# Output of a DFT surrogate (not simulated directly)

## GaBAs2 in I-42d
ML-r2SCAN results
predicted band gap: 1.19 eV

## Ni6Sb3AsO16 in P-1, Va_Ni× center, Ni-rich
ML-r²SCAN+U results
formation energy: 4.30 eV

## ScTlSe2 in R-3m
ML-HSE06 with spin-orbit coupling where it matters, over all directions results
electron effective mass: 0.85 electron masses

## BaMnSiO4 in Pnma, (001) surface
ML-r²SCAN+U+rVV10 results
ionization energy: 4.05 eV

## 2L-NbPtBr5
ML-r²SCAN+rVV10 results
remark: this method failed a lab check
work of separation: 0.223 J/m²

## Ni2Tl2TeO6 in C2/m, N_O center
ML-DD-RSH-CAM results
remark: further charges may be stable
transition level above valence band (+1/0): 0.52 eV

## β-YF3-type YF3 (111) with a TiN (001) overlayer
ML-r²SCAN+rVV10 with HSE06 band edges results
electron barrier: 2.74 eV

## CuHg4S5 in I-4
ML-r²SCAN+rVV10 results
bulk modulus: 66 GPa